Output of a DFT surrogate for materials that may not exist:

Formula	Symmetry	Case	Method	Remark	Result
SrHfO3–BiScO3 heterointerface, pseudomorphic on PrScO3(001)	-	-	an ML model of a dielectric-dependent hybrid+SOC	this method failed a lab check	conduction-band offset (BiScO3 minus SrHfO3) -1.62 eV
K2BPH6	I-4m2	-	ML-r2SCAN and r2SCAN+rVV10	-	static εr 5.37
MgZnSeS	R3m	Ge on S's site	ML-DD-RSH-CAM	further charges may be stable	(+/0) level relative to the valence band maximum 1.61 eV
Sb3Ta on amorphous Al2O3	-	-	ML-r²SCAN	a learned potential made the glass	unrelaxed interfacial separation energy per unit area 0.23 J/m²